ML estimates

[ML-DFT-r2SCAN] Sr(BF4)Br in Pmn21: energy of formation = -3.30 eV per atom
[ML-DFT-r2SCAN] Mn-Fe-Ru compound Mn₂FeRu in P4/mmm, (2 1 0) surface: surface energy = 2.31 J/m²
[ML-r²SCAN+D3] a-Si₁₇Sb₁₃Te₇₀ (at.%) (remark: a learned potential made the glass): formation energy = 0.03 eV/atom
[ML-r²SCAN with HSE06 band edges] BaGa(BO3)F2 in P63/m, Si on B's site, in the growth that favours it most (remark: further charges may be stable): formation energy with Fermi level in mid gap = 1.00 eV
[ML-r²SCAN+rVV10] a-La₄N₉₆ (at.%) (remark: a learned potential made the glass): formation energy = -0.64 eV/atom
[ML-HSE06+SOC] Al₀.₂₅Ga₀.₇₅As₀.₀₆₂₅P₀.₆₂₅Sb₀.₃₁₂₅/InAlP (In fraction 0.9375) (substrate: InP(001)) (remark: this method failed a lab check): hole barrier from the first layer into the second = 0.63 eV
[ML-DD-RSH-CAM with spin-orbit coupling] BeCd₂Pb₆F₁₂ (beryllium cadmium lead fluoride) in P2₁2₁2₁: predicted band gap = 3.46 eV
[ML-DFT-r2SCAN] Mg2Hf7Po16 in R-3: energy of formation = -0.62 eV per atom